Task: estimate the ML-r²SCAN result for triclinic Co2N7Rb4W2 (space group P-1).
Answer: bandgap (r2SCAN, SOC not included) 0.56 eV

Q: What does ML-r²SCAN give for Mo5P4Te2 (space group R3m)?
A: The single-crystal elastic constant C12 is 66 GPa.

Task: estimate the ML-r²SCAN result for tetragonal NbNi2 (space group I4/mmm).
Answer: K 219 GPa

Q: What does ML-r²SCAN give for BGO (Bi4Ge3O12) (absolute temperature 300 K)?
A: The median mean free path of heat-carrying phonons is 55 nm.

Q: What does ML-HSE give for the (1 1 0) facet of orthorhombic BaS4Sn2 (space group Pnma) (from the bulk band edges)?
A: The electron affinity (EA) is 3.56 eV.

Q: What does ML-r²SCAN give for cubic BiCoTi (space group F-43m) (absolute temperature 300 K)?
A: The frequency below which phonons contribute 90% of κL is 132 1/cm.

Task: estimate the ML-r²SCAN+rVV10 result for Fd-3m TiW(100) [bcc (100)] on F-43m AlSb(110).
Answer: shortest interatomic distance across the interface 2.61 angstrom

Q: What does ML-r²SCAN give for tetragonal HfLi4MnS8Zn2 (space group P4/mmm) (remark: probably metallic, and in good metals electrons carry most of the heat)?
A: The minimal lattice thermal conductivity (k_min) is 0.90 W/mK.